These calculated values have been blurred a little, so none is exact

Q: What does approximate HSE06 give for Mg on Hf's site next to a vacancy of O in monoclinic HfO2 (remark: the host may rearrange around Mg_Hf–v_O(+2))?
A: The complex binding energy for total charge +2 is 1.43 eV.